Rough figures, taken from calculations and perturbed at random

Calculations on the Cd_Mg–V_Mg complex with charge -2 in rock-salt MgO with approximate HSE06 yield a migration barrier (in all three dimensions) of 1.29 eV.